# ML estimates for possibly hypothetical materials (not calculations)

Q: What does ML-r2SCAN+rVV10 with HSE06 band edges give for a Co(0001)/HfGeO$_4$(112) (scheelite type) stack?
A: The electron barrier is 2.8 eV.

Task: estimate the ML-r2SCAN+rVV10 with HSE06 band edges result for Cd(0001) on PbO(001) (litharge structure).
Answer: electron barrier 0.8 eV

Task: estimate the ML-r2SCAN+rVV10 with HSE06 band edges result for a CuAu(101)/YTaO$_4$($\bar{1}$11) (M′-fergusonite type) stack.
Answer: electron barrier 2.0 eV

Task: estimate the ML-r2SCAN+rVV10 with HSE06 band edges result for an AgMg(110)/ZnWO$_4$(010) (wolframite type) stack.
Answer: electron barrier 0.4 eV

Q: What does ML-r2SCAN+rVV10 with HSE06 band edges give for a Pb(111)/In$_2$O$_3$(0001) (corundum structure) stack?
A: The electron barrier is -0.3 eV.

Task: estimate the ML-r2SCAN+rVV10 with HSE06 band edges result for an Al(111)/LaScO$_3$(001) (orthorhombic perovskite type) stack.
Answer: electron barrier 1.7 eV

Task: estimate the ML-r2SCAN+rVV10 with HSE06 band edges result for Pd(111) on Na2O(110) (antifluorite structure).
Answer: electron barrier 1.4 eV

Q: What does ML-r2SCAN+rVV10 with HSE06 band edges give for a Pb(111)/GeO$_2$(101) (rutile structure) stack?
A: The electron barrier is 0.5 eV.

Task: estimate the ML-r2SCAN+rVV10 with HSE06 band edges result for In(101) on Si3N4(0001) (β-silicon nitride structure).
Answer: electron barrier 3.7 eV

Q: What does ML-r2SCAN+rVV10 with HSE06 band edges give for a Cr(110)/CuAlO$_2$(01$\bar{1}$2) (delafossite type) stack?
A: The electron barrier is 1.7 eV.

Task: estimate the ML-r2SCAN+rVV10 with HSE06 band edges result for a Cu(111)/LiGaO$_2$(010) (β-NaFeO2 type) stack.
Answer: electron barrier 1.8 eV

Task: estimate the ML-r2SCAN+rVV10 with HSE06 band edges result for an In(101)/LaScO$_3$(100) (orthorhombic perovskite type) stack.
Answer: electron barrier 2.1 eV

Q: What does ML-r2SCAN+rVV10 with HSE06 band edges give for K(110) on SrF2(110) (fluorite structure)?
A: The electron barrier is 1.6 eV.

Task: estimate the ML-r2SCAN+rVV10 with HSE06 band edges result for a Pt$_3$Sn(111)/BAs(110) (zinc blende type) stack.
Answer: electron barrier 1.5 eV

Task: estimate the ML-r2SCAN+rVV10 with HSE06 band edges result for an Os(0001)/YF$_3$(010) (β-YF3 type) stack.
Answer: electron barrier 4.1 eV

Task: estimate the ML-r2SCAN+rVV10 with HSE06 band edges result for Ir(111) on SiC(110) (zinc blende structure).
Answer: electron barrier 0.9 eV